compound  symmetry  system  functional  remark  result
manganese monoselenide  Fm-3m, cubic  P<sub>Se</sub> center, under the most favorable growth conditions for the defect  ML-r2SCAN+rVV10 with HSE06 band edges  further charges may be stable  defect formation energy at mid-gap 0.2 eV
amorphous Bi<sub>0.88</sub>Ca<sub>0.12</sub>O<sub>1.44</sub>  -  -  ML-r2SCAN+rVV10  a learned potential made the glass  dens. 7.8 g/cm³
K in Ti at 800 K  -  -  ML-r2SCAN  -  GB segregation free energy -0.5 eV
Mg<sub>2</sub>Ge<sub>3</sub>O<sub>8</sub>  C2/m, monoclinic  (31-1) face, from the bulk band edges  ML-r2SCAN  -  ionization potential (IP) 7.9 eV
amorphous Si15Ga14Te53Se18  -  -  ML-r2SCAN+D3  a learned potential made the glass  formation energy per atom (ΔE<sub>f</sub>) -0.2 eV/atom
eulytine (bismuth orthosilicate)  -  Zn<sub>i</sub> center  an ML model of the study of a defect (r2SCAN, against HSE06's band edges, with one trapped carrier's self-interaction removed)  further charges may be stable  E<sub>f</sub>(defect) at E<sub>F</sub> = (E<sub>V</sub> + E<sub>C</sub>)/2 for the most favorable chemical potentials 2.2 eV
hexagonal close-packed wolfram  -  Ag at infinite dilution  ML-r2SCAN  -  impurity solution energy relative to its pure element 2.6 eV
amorphous Se87Ti13 oxide  -  -  ML-r2SCAN  a learned potential made the glass  predicted E<sub>g</sub> (with band tails) 2.8 eV
amorphous Zr68Nb17Ti15 oxide  -  -  ML-r2SCAN+rVV10  a learned potential made the glass  dens. 5.2 g/cm³
La4Ho7Tc14Rh  Amm2  -  ML-r2SCAN  -  intrinsic resistivity at 300 K 136 μΩ cm
MgPaBr<sub>6</sub>  C2/m, monoclinic  -  ML-r2SCAN+rVV10  -  predicted E<sub>gap</sub> 1.1 eV
Ti2NbV  P-6m2  (11-20) surface  ML-r2SCAN  -  surface energy 2.0 J/m2
amorphous Ta68Pb21Al11 oxide  -  -  ML-r2SCAN+rVV10  a learned potential made the glass  dens. 7.4 g/cm³
Y<sub>3</sub>Mg<sub>6</sub>Co<sub>8</sub>Ni<sub>16</sub>Sn<sub>3</sub>  Cmcm, orthorhombic  -  ML-r2SCAN  -  predicted E<sub>gap</sub> 0.0 eV
Ge<sub>4</sub>Si<sub>5</sub>O<sub>18</sub>  C2/c, monoclinic  W<sub>Si</sub> center  ML-PBE0  further charges may be stable  trap level E<sub>t</sub> − E<sub>v</sub> (+/0) 4.5 eV
C<sub>7</sub>H<sub>12</sub>N<sub>2</sub>O<sub>6</sub>  P2<sub>1</sub>, monoclinic  -  ML-HSE06  -  predicted E<sub>gap</sub> 5.6 eV